Machine-learning estimates, not calculations

formula; method; remark; work of separation [J m-2]
LiGa (111)/TiSi (001); estimated r2SCAN+rVV10; -; 1.46
MoSi2 (101)/Sr (10-10); estimated r2SCAN+rVV10; -; 2.1
Fm-3m YSe(100) on R-3c Al2O3(0001); estimated r2SCAN+rVV10; this method failed a lab check: work of separation; 1.37
Ta5B6 (010)/SnO2 (100); estimated r2SCAN+rVV10; this method failed a lab check: work of separation; 2.32
Bi2Se3 (0001)/SrZn2P2 (0001); estimated r2SCAN+rVV10; -; 0.52
hexagonal Co (10-11)/Ag2F (01-11); estimated r2SCAN+rVV10; -; 2
polar orthorhombic hafnia-type HfO2 (110)–Zr (0001) interface; estimated r2SCAN+rVV10; this method failed a lab check: a work of adhesion's change between two substrates; 2.43
tetragonal MoO2 (001)/NaN3 (01-12); estimated r2SCAN+rVV10; this method failed a lab check: work of separation; 0.83
Pm-3m LaSn3(110) on Imma Ca3GeO(121); estimated r2SCAN+rVV10; this method failed a lab check: work of separation; 1.38
ScSi (010)/c-BN (110); estimated r2SCAN+rVV10; this method failed a lab check: work of separation; 1.94
Fm-3m Co(100) on P63/mmc SrCuAs(0001); estimated r2SCAN+rVV10; this method failed a lab check: work of separation; 0.86
Ni3Sn4 (001)/ZrRh3 (100); estimated r2SCAN+rVV10; -; 4.24
ZrTe3 (001)/HfTe3 (001); estimated r2SCAN+rVV10; -; 0.36
Y2BiO2 (103)/Ag (100); estimated r2SCAN+rVV10; -; 1.26
Ag(001) on TiSi2(111) (C54 structure); estimated r2SCAN+rVV10; this method has passed no lab check, and failed one on pairs that react; 1.78
Fd-3m LaMg2(100) on Pca21 PtGeSe(100); estimated r2SCAN+rVV10; this method failed a lab check: work of separation; 2.44
Fe3O4 (110)/LaLuO3 (001); estimated r2SCAN+rVV10; this method failed a lab check: work of separation; 2.41
NaI (100)/Sr4As2O (001); estimated r2SCAN+rVV10; -; 0.35
Pm-3m YZn(100) on P4/mmm MnGa(001); estimated r2SCAN+rVV10; -; 3.11
β-gallia-type Ga2O3 (100)–TiAl (101) interface; estimated r2SCAN+rVV10; this method failed a lab check: a work of adhesion's change between two substrates; 1.29
VN (110)–Pb (001) interface; estimated r2SCAN+rVV10; this method has passed no lab check, and failed one on pairs that react; 1.36
YPd3 (111)/SrCl2 (111); estimated r2SCAN+rVV10; this method failed a lab check: work of separation; 0.6
Pm (0001)/ScAl3 (111); estimated r2SCAN+rVV10; -; 2.32
HfSe3 (101)/Sr2ZnN2 (001); estimated r2SCAN+rVV10; -; 0.79
MoP (0001)/BaHBr (001); estimated r2SCAN+rVV10; this method failed a lab check: work of separation; 0.74
ScPd3 (110)/SrTiO3 (110); estimated r2SCAN+rVV10; this method failed a lab check: work of separation; 1.91
Ca (110)/PtSn (10-11); estimated r2SCAN+rVV10; -; 3.04
MgPd (110)/CuInO2 (01-12); estimated r2SCAN+rVV10; this method failed a lab check: work of separation; 1.51
Pd3B (001)/IrO2 (100); estimated r2SCAN+rVV10; -; 2.55
Mo (100)/Al (100); estimated r2SCAN+rVV10; -; 4.64
Pm-3m ZrRu(100) on Fm-3m LaS(100); estimated r2SCAN+rVV10; -; 2.6
Pd (100)/PdCoO2 (0001); estimated r2SCAN+rVV10; -; 3.97